Surrogate-model predictions

Q: What does estimated r2SCAN+rVV10 give for the LuVO₄ (100) [I4₁/amd]/TbVO₄ (100) [I4₁/amd] interface?
A: The work of separation is 1.66 J/m².

Task: estimate the estimated r2SCAN+rVV10 result for P21/c Ag2SiS3(10-1) on P21212 As2SO6(001).
Answer: work of separation 0.18 J/m²